Neural-network predictions (not calculations).

When a rhombohedral InBO₃(101̄1)/cubic PbSe(100) stack is calculated with ML-r2SCAN+rVV10 with HSE06 band edges, the valence-band edge of InBO₃ above that of PbSe is -3.28 eV. We ran ML-r2SCAN+rVV10 with HSE06 band edges on a hexagonal AlN(112̄0)/cubic SrTiO₃(100) stack and found that its valence-band edge of AlN above that of SrTiO₃ is 0.79 eV. When a trigonal Te(101̄0)/cubic CdF₂(110) stack is calculated with ML-r2SCAN+rVV10 with HSE06 band edges, the valence-band edge of Te above that of CdF₂ is 3.87 eV. We ran ML-r2SCAN+rVV10 with HSE06 band edges on P-3m1 La2O2Se(01-11) on C2/c Nb2O5(001) and found that its valence-band edge of La₂O₂Se above that of Nb₂O₅ is 2.49 eV. We ran ML-r2SCAN+rVV10 with HSE06 band edges on a cubic YN(100)/cubic CdSe(110) stack and found that its valence-band edge of YN above that of CdSe is 0.57 eV. When a cubic Hg₃S₂Cl₂(100)/orthorhombic PdSe₂(001) stack is calculated with ML-r2SCAN+rVV10 with HSE06 band edges, the valence-band edge of Hg₃S₂Cl₂ above that of PdSe₂ is -1.80 eV. We ran ML-r2SCAN+rVV10 with HSE06 band edges on a tetragonal Ba₄As₂O(001)/trigonal B₂O₃(011̄1) stack and found that its valence-band edge of Ba₄As₂O above that of B₂O₃ is 5.35 eV. When a trigonal Hf₂N₂S(011̄1)/orthorhombic MoO₃(100) stack is calculated with ML-r2SCAN+rVV10 with HSE06 band edges, the valence-band edge of Hf₂N₂S above that of MoO₃ is 2.99 eV. When a trigonal GaPO₄(0001)/tetragonal InGaAs₂(100) [zincblende (110)] stack is calculated with ML-r2SCAN+rVV10 with HSE06 band edges, the valence-band edge of GaPO₄ above that of InGaAs₂ is -3.55 eV. We ran ML-r2SCAN+rVV10 with HSE06 band edges on a SiC(110) [F4̄3m]/cubic CaS(100) stack and found that its valence-band edge of SiC above that of CaS is 0.64 eV. We ran ML-r2SCAN+rVV10 with HSE06 band edges on Pna21 CdP2(100) on P63/mmc MoTe2(0001) and found that its valence-band edge of CdP₂ above that of MoTe₂ is 0.24 eV. When a rhombohedral KNdTe₂(101̄1)/rhombohedral TlErS₂(0001) stack is calculated with ML-r2SCAN+rVV10 with HSE06 band edges (remark: 4f levels left out), the valence-band edge of KNdTe₂ above that of TlErS₂ is -0.50 eV. When a monoclinic Ba₃As₁₄(010)/SiC(110) [F4̄3m] stack is calculated with ML-r2SCAN+rVV10 with HSE06 band edges, the valence-band edge of Ba₃As₁₄ above that of SiC is 0.80 eV. We ran ML-r2SCAN+rVV10 with HSE06 band edges on a tetragonal PtS(101)/tetragonal CuInSe₂(110) stack and found that its valence-band edge of PtS above that of CuInSe₂ is -0.06 eV. We ran ML-r2SCAN+rVV10 with HSE06 band edges on a trigonal CaI₂(0001)/trigonal La₂O₂S(0001) stack and found that its valence-band edge of CaI₂ above that of La₂O₂S is -1.43 eV. We ran ML-r2SCAN+rVV10 with HSE06 band edges on a cubic LiCl(100)/orthorhombic ThS₂(001) stack, fit 2 and found that its valence-band edge of LiCl above that of ThS₂ is -2.90 eV. When a tetragonal Ba₄As₂O(001)/tetragonal TeO₂(100) stack is calculated with ML-r2SCAN+rVV10 with HSE06 band edges, the valence-band edge of Ba₄As₂O above that of TeO₂ is 2.56 eV. When a tetragonal SrS₂(100)/tetragonal ZrO₂(101) stack is calculated with ML-r2SCAN+rVV10 with HSE06 band edges, the valence-band edge of SrS₂ above that of ZrO₂ is 3.42 eV. We ran ML-r2SCAN+rVV10 with HSE06 band edges on a hexagonal BeO(101̄0)/tetragonal SnO₂(110) stack and found that its valence-band edge of BeO above that of SnO₂ is 0.11 eV. When a c-BN(110)/tetragonal CuGaSe₂(101) stack is calculated with ML-r2SCAN+rVV10 with HSE06 band edges, the valence-band edge of BN above that of CuGaSe₂ is -2.38 eV. When an orthorhombic Si₂CN₄(100)/cubic SrTiO₃(110) stack is calculated with ML-r2SCAN+rVV10 with HSE06 band edges, the valence-band edge of Si₂CN₄ above that of SrTiO₃ is 0.90 eV. We ran ML-r2SCAN+rVV10 with HSE06 band edges on a half-Heusler NdPdBi(100)/cubic Si(110) stack (remark: 4f levels left out) and found that its valence-band edge of NdPdBi above that of Si is 0.64 eV. We ran ML-r2SCAN+rVV10 with HSE06 band edges on Fm-3m KF(100) on Cmc21 Sr2Nb2O7(010) and found that its valence-band edge of KF above that of Sr₂Nb₂O₇ is -1.59 eV. When an α-Mg₃Sb₂(0001)/trigonal Pd₃P₂S₈(0001) stack is calculated with ML-r2SCAN+rVV10 with HSE06 band edges, the valence-band edge of Mg₃Sb₂ above that of Pd₃P₂S₈ is 2.32 eV.